Estimates only: a machine-learned model predicted what each named method would give, and no value below is a calculation or measurement. Some random noise has been added.

Based on ML-predicted HSE, the pairing energy (positive means attraction) for neutral defects for the complex formed by an interstitial Zn atom and Sc at the Al position in corundum (alumina) is estimated at 1.2 eV.
[ML-predicted HSE] The binding energy (neutral pair from neutral constituents, energy cost of separating the pair) for Fe on Ge's site next to interstitial O in diamond-cubic Ge (Fd-3m) is 0.4 eV.
Checked the ML-predicted HSE binding energy (positive if they attract) (between neutral defects) for the Pt-Se pair (Pt_In–Se_O) in bixbyite diindium trioxide and got about 0.7 eV.
In the case of a Zn substitutional neighboring a Fe interstitial in Si, the binding energy for neutral defects (positive if bound) from ML-predicted HSE is 2.22 eV.
ML-predicted HSE | a single zirconium interstitial attached to the BiV cluster in diamond-cubic germanium (Fd3̄m) (remark: all defects neutral) | interstitial trapping energy | 2.96 eV
For the vacancy–tantalum complex (Vac_O–Ta_i) in cassiterite (SnO2), the binding energy (energy cost of separating the pair) for neutral pair from neutral constituents at the ML-predicted HSE level of theory is about 0.81 eV.
The binding energy (positive if they attract) (between neutral defects) that ML-predicted HSE assigns to a defect pair of Na on the Ge site and a vacancy on the Ge sublattice (Na_Ge–V_Ge) in zincblende SiGe (F-43m, ordered alloy) is 2.6 eV.
The ML-predicted r²SCAN data give the interface segregation energy for the gold interstitial at the boundary between Si(100) and a film of Eu (remark: an idealized interface) as about -7.0 eV.
If you need the interstitial binding energy (relative to the existing neutral cluster and a distant neutral interstitial, positive if bound) for the complex formed when the titanium interstitial joins a vacancy whose nearest neighbours include four Sn in Ge, ML-predicted HSE gives 2.4 eV.
The separation energy per unit area (after relaxation, impurity kept on the side that minimizes the energy) for the Na(110)/ZrO2(111) (baddeleyite type) junction incorporating magnesium at 1.62 monolayer coverage (remark: not checked against measurements), according to ML-predicted r²SCAN, is about 0.62 J/m^2.
If you need the binding energy of the complex (neutral defects, > 0 is attractive) for the Zr–Cr complex (Zr_i–Cr_i) in InGaZnO4 (P2/m, no. 10, an ordered alloy), ML-predicted HSE gives 0.04 eV.
Question: For the ZrNi3 (relaxed from COD 1523228)/Si(100) interface with the N_Si substitutional defect (remark: an idealized interface), what is the interfacial segregation energy in ML-predicted r²SCAN? Answer: -3.0 eV.
Property: relaxed film-substrate work of separation; system: Pb(111) bonded to Ta-terminated 211 MAX-type Ta2AlC(0001) with oxygen at 0.86 monolayer coverage in between (remark: not checked against measurements); ML-predicted r²SCAN value: 0.4 J/m^2.
Here the interface segregation energy (lowest-energy interface site minus semiconductor bulk site) for platinum at an interstitial site at the Re/Si(100) interface (remark: an idealized interface) is given by ML-predicted r²SCAN as -3.15 eV.
With the ML-predicted r²SCAN functional, the interface segregation energy (referenced to the dopant inside the semiconductor, negative if the best interface site attracts it) for substitutional phosphorus on the Si site located at the Si(100)/W boundary (remark: an idealized interface) works out to -0.9 eV.
The value we adopt for the ML-predicted HSE binding energy (positive if they attract) (between neutral defects) of the Sb_Ge-O_Ge associate in Ge is about 1.5 eV.
ML-predicted r²SCAN best-site segregation energy for an interface between Cu and Si(111) containing a single cobalt interstitial (remark: an idealized interface): -1.6 eV.
The ML-predicted HSE number for the association energy (neutral pair from neutral constituents, > 0 is attractive) of the Nb_Ge–W_Si pair in zinc-blende Si0.5Ge0.5 (ordered arrangement of the alloy atoms) is about 2.2 eV.
